{"formula": "Zr5PtIn4", "sg": "P4/mmm, tetragonal", "xc": "ML-r²SCAN", "lightness (L*)": 74.3}